Bi4Ca9Hg3Br12 (space group C2) was studied in ML-HSE06 hybrid DFT, where its predicted bandgap equals 1.62 eV.
Within ML-r2SCAN+rVV10, Sr(001) on CaZrO3(001) (orthorhombic perovskite structure) (remark: this method failed a lab check) is found to have a work of separation of 0.87 J m-2.
β-Al1.25Lu0.25Ga0.5O3/β-AlGaO3 on β-Al0.75Ga1.25O3(010) was studied in an ML model of a dielectric-dependent hybrid with spin–orbit coupling (remark: this method failed a lab check), where its conduction-band edge of the second layer above that of the first layer equals -0.31 eV.
A (01-12) slab of Zn17Y2 (space group R-3m) was studied in ML-r2SCAN meta-GGA, where its WF equals 4.08 eV.
Within ML-r2SCAN with HSE06 band edges, S on N's site in Mg2NbN3 (space group C2/c) (remark: further charges may be stable) is found to have a donor level (+/0) above Ev of 2.16 eV.
Within ML-HSE06 hybrid DFT, GeSrS2 (space group P63/mmc) is found to have an ε∞ of 6.43.
Zn(0001) on top of LiTaO3(10−10) was studied in ML-r2SCAN+rVV10 (remark: this method failed a lab check), where its work of separation equals 0.47 J m-2.
Within ML-r2SCAN meta-GGA, Re2BaO8 (space group P-3m1) is found to have an ε∞ of 2.82.
Li4IrO5 (space group P-1) was studied in ML-PBEsol+U, where its ε∞ equals 7.00.
Within ML-r2SCAN+rVV10, double-layer HfSiTe (remark: this method failed a lab check) is found to have a work of separation of 0.442 J m-2.
amorphous Fe32Hf68 was studied in ML-r2SCAN+rVV10 (remark: a learned potential made the glass), where its tensile modulus equals 93 GPa.
Within ML-r2SCAN meta-GGA, CaNd2Nb2N6 (space group I4/mmm) is found to have an E_form of -1.46 eV atom⁻¹.
Within ML-r2SCAN+rVV10, Re2Cs2S5 (space group R-3c) (remark: without LO-TO splitting) is found to have a highest optical phonon frequency at Γ of 434 cm⁻¹.
monoclinic B4C(010) deposited on tetragonal CuInS2(110) was studied in ML-r2SCAN+rVV10 with HSE06 band edges, where its valence-band edge of the film above that of the substrate equals -0.58 eV.
Within ML-r2SCAN meta-GGA, the (110) surface of NiO (space group F-43m) is found to have an ionisation energy of 5.22 eV.
Si on Be's site in Cu2BeSiS4 (space group I-42m) (in the growth that favours it most) was studied in ML-r2SCAN with HSE06 band edges (remark: further charges may be stable), where its ΔHf (EF = E_VBM + Eg/2) equals 2.44 eV.